All results below come from a machine-learned surrogate that estimates what the named method would give; none is a calculation or measurement. Some random noise has been added.

Note that the ML-HSE06 defect-pair binding energy (all species neutral, positive for attraction) for SrTiO3 containing interstitial Mo and Pt at a site normally held by Ti as nearest neighbours is about 5.46 eV.
ML-HSE06 pair binding strength (energy by which the neutral pair lies below its separate neutral constituents) for the nearest-neighbour pair of interstitial H and Sb at a site normally held by As in zinc-blende AlAs: 0.72 eV.
The pair binding energy (neutral charge states, negative if unbound) for the Y vacancy and Mg on the Y sublattice side by side in bixbyite Y2O3, according to ML-HSE06, is -1.2 eV.
If you need the pairwise binding energy for the Cl_i defect directly beside Pt at an interstitial site in α-Al2O3 (remark: all defects neutral), ML-HSE06 gives about 5.7 eV.
Evaluating the complex binding energy (sum of the two neutral formation energies minus that of the neutral pair) for the first-neighbour pair formed by interstitial F and the Zn_Si substitutional defect in SiC (F-43m) with ML-HSE06 gives 1.8 eV.
This section concerns one In atom in place of a host Hf atom and As on the Zr sublattice side by side in Hf0.5Zr0.5O2 in hafnia's polar orthorhombic form, with Hf and Zr in alternate (001) planes, whose pairing energy (isolated neutral defects minus neutral pair, positive if bound) in ML-HSE06 is about 4.37 eV.
In the ML-HSE06 description of the nearest-neighbour pair of the Cl_Se substitutional defect and one vanadium atom adsorbed on the sheet in monolayer MoSe2, the neutral-pair binding energy (positive when the pair is more stable than its separate neutral parts) is 2.5 eV.
Method: ML-HSE06; property: pair binding energy (neutral charge states, negative if unbound); structure: W at a site normally held by Mo and a single vanadium adatom side by side in monolayer MoS2; value: about 1.4 eV.
For zinc-blende ZnTe with a single Si atom replacing Zn sitting right next to an interstitial Li atom, the defect binding energy (pair and separate parts all uncharged, positive means bound) expected from ML-HSE06 is 0.57 eV.
